Predictions of a model fitted to DFT

Calculations on P6$_3$/mcm Ti$_5$Si$_3$(10$\bar{1}$0) deposited on P2$_1$/c LaVO$_4$(001), fit 2 with ML-r²SCAN+rVV10 yield a minimum interfacial distance of 1.94 Å.

Calculations on P6/mmm NbAu$_2$(10$\bar{1}$0) deposited on P$\bar{3}$m1 CaO$_2$H$_2$(0001) with ML-r²SCAN+rVV10 yield a minimum interfacial distance of 2.06 Å.

Calculations on P6$_3$/mmc La(0001) deposited on Fm$\bar{3}$m Pd(110) with ML-r²SCAN+rVV10 yield a minimum interfacial distance of 2.63 Å.

With ML-r²SCAN+rVV10, we obtain for Pm-3m VRh3(110) on F-43m CuCl(100) a minimum interfacial distance of 2.37 Å.